Properties predicted by machine learning for materials that may not exist (not first-principles results).

Compound; Space group; Method; ε1 at 633 nm
Hg6Ni16Si7; Fm-3m; ML-r²SCAN; -4